Neural-network predictions for materials that may not exist

crystal, method, minimum atom–atom distance between film and substrate [Å]
Fm-3m Pt(111) on P-1 HfZrO4(001) [baddeleyite (001)], ML-r2SCAN+rVV10, 2.03
orthorhombic Sc2S3(001) covered by face-centered cubic Pb(110), ML-r2SCAN+rVV10, 2.87
tetragonal Ta4N5(001) covered by tetragonal AlInP2(112) [zincblende (110)], ML-r2SCAN+rVV10, 2.14
hexagonal AlN(11-20) covered by cubic CuBr(110), ML-r2SCAN+rVV10, 1.90
tetragonal Pr2O2Te(103) covered by cubic NiAl(110), ML-r2SCAN+rVV10, 1.85
scheelite-type CaZnF4(112) covered by cubic Mg2Si(111), ML-r2SCAN+rVV10, 1.93
tetragonal PbTiO3(100) covered by B2 NdHg(110), ML-r2SCAN+rVV10, 2.39
tetragonal CuInSe2(110) covered by high-temperature BaGeO3(001), ML-r2SCAN+rVV10, 2.10
trigonal HfSe2(0001) covered by tetragonal CuMnAs(001), ML-r2SCAN+rVV10, 2.44
SiO2(110) (I-42d) covered by orthorhombic ScAlN2(100) [wurtzite (11-20)], ML-r2SCAN+rVV10, 1.69
P42/mnm IrO2(110) on I-42d CuGaSe2(101), ML-r2SCAN+rVV10, 1.86
cubic BaSnO3(110) covered by tetragonal AgGaS2(110), ML-r2SCAN+rVV10, 1.86
P-6m2 LiPd(0001) on Fm-3m KCl(100), ML-r2SCAN+rVV10, 2.51
Fm-3m Al(111) on P63/mcm Hf5Ge3(10-10), ML-r2SCAN+rVV10, 2.64
hexagonal MoTe2(0001) covered by cubic PbTe(100), ML-r2SCAN+rVV10, 3.71
rhombohedral Sb(0001) covered by face-centered cubic Rh(100), ML-r2SCAN+rVV10, 2.55